## orthorhombic Ho<sub>2</sub>SiO<sub>4</sub>Se (No. 57)
ML-HSE06 results
remark: 4f levels left out
predicted E<sub>gap</sub>: 3.62 eV

## monoclinic ordered ZnSiAs<sub>1.5</sub>P<sub>0.5</sub> (No. 5), C replacing P
ML-HSE06 results
remark: further charges may be stable
trap level E<sub>t</sub> − E<sub>v</sub> (0/1-): 0.03 eV

## monoclinic strontium aluminum phosphide Sr<sub>3</sub>Al<sub>2</sub>P<sub>4</sub> (No. 15), Al self-interstitial
ML-r²SCAN+rVV10 with HSE06 band edges results
remark: further charges may be stable
trap level E<sub>t</sub> − E<sub>v</sub> (1+/0): 1.61 eV

## KTiSrUO7 (Imma)
ML-HSE06 results
formation energy from the elements: -2.90 eV per atom

## junction between InAsSb (Sb fraction 0.1875) and InAsP (P fraction 0.625) grown on InP(001)
ML-HSE06 + spin-orbit coupling results
remark: this method failed a lab check
valence band offset ΔE<sub>v</sub> (positive if lower in InAs<sub>0.375</sub>P<sub>0.625</sub>): 0.61 eV

## Fe contact to In<sub>2</sub>AsP(001)
ML-r²SCAN with HSE06 band edges results
remark: this method failed a lab check
Schottky barrier height for electrons: -0.03 eV

## cubic TiIr<sub>3</sub>(100) on top of TiO<sub>2</sub>(100) [P4<sub>2</sub>/mnm]
ML-r²SCAN+rVV10 results
remark: this method failed a lab check
work of separation W<sub>sep</sub>: 2.21 J/m²

## triclinic sodium thallium cadmium chloride NaTlCdCl<sub>6</sub> (No. 2)
ML-r²SCAN+rVV10 results
conduction-band effective mass: 0.88 m_e

## Re(0001) on BaSO4(001) (baryte structure)
ML-r²SCAN+rVV10 with HSE06 band edges results
Schottky barrier height for electrons: 3.84 eV

## IrGa contact to AlP(001)
ML-r2SCAN results
interface energy per unit area: 0.59 J/m²

## AlSb/CdSe on GaSb(001)
ML-HSE06 + spin-orbit coupling results
remark: this method failed a lab check
conduction band offset ΔE<sub>c</sub> (positive if lower in AlSb): -1.28 eV

## BaGa/a-Al<sub>2</sub>O<sub>3</sub> stack
ML-r2SCAN results
remark: a learned potential made the glass
unrelaxed W<sub>sep</sub>: 1.90 J/m²

## rhombohedral sodium silver scandium selenide NaAgSc<sub>2</sub>Se<sub>4</sub> (No. 166)
ML-r2SCAN results
ion-clamped dielectric constant (r²SCAN): 7.74

## junction between AlGaSb (Al fraction 0.75) and Al<sub>0.6875</sub>Ga<sub>0.3125</sub>As<sub>0.25</sub>Sb<sub>0.75</sub> grown on In<sub>0.3125</sub>Ga<sub>0.6875</sub>Sb(001)
ML-HSE06 + spin-orbit coupling results
remark: this method failed a lab check
conduction band offset ΔE<sub>c</sub> (positive if lower in Al<sub>0.75</sub>Ga<sub>0.25</sub>Sb): -0.20 eV

## (110) cubic zirconium cobalt hydride surface (No. 221)
ML-r²SCAN+rVV10 results
E<sub>vac</sub> − E<sub>F</sub>: 3.74 eV

## Y3Ba on amorphous Al2O3 with 7 O/nm² between them
ML-r2SCAN results
remark: a learned potential made the glass
unrelaxed W<sub>sep</sub>: 2.66 J/m²

## a-Ge<sub>0.05</sub>Sb<sub>0.13</sub>Te<sub>0.57</sub>Se<sub>0.25</sub>
an ML model of a learned potential results
ρ<sub>mass</sub>: 5.46 g/cm^3

## monoclinic Ca<sub>2</sub>SiTe<sub>2</sub>S<sub>2</sub> (No. 11)
ML-r²SCAN+rVV10 results
predicted E<sub>gap</sub>: 1.23 eV

## Ta(110) on ReB2(11−20) (rhenium diboride structure)
ML-r²SCAN+rVV10 results
remark: this method failed a lab check
work of separation W<sub>sep</sub>: 5.79 J/m²

## amorphous Nb48Ti26Al26 oxide
ML-r²SCAN+rVV10 results
remark: a learned potential made the glass
E: 97 GPa

## a-Si<sub>0.67</sub>Al<sub>0.29</sub>Y<sub>0.04</sub>O<sub>1.835</sub>
ML-r²SCAN with HSE06's shift results
remark: a learned potential made the glass; this method failed a lab check
predicted Tauc band gap: 6.65 eV

## orthorhombic Cs<sub>2</sub>K<sub>4</sub>Rb<sub>6</sub>Ag<sub>3</sub>Sb<sub>5</sub> (No. 63)
ML-r²SCAN+rVV10 results
hole eff. mass: 3.7 m_e

## TiIr on Cd2SeTe(001)
ML-r²SCAN with HSE06 band edges results
remark: this method failed a lab check
Schottky barrier height for electrons: 0.03 eV

## La<sub>0.94</sub>C<sub>0.06</sub> amorphous alloy (2.618 g/cm3)
ML-r²SCAN+rVV10 results
remark: a learned potential made the glass
E: 47.5 GPa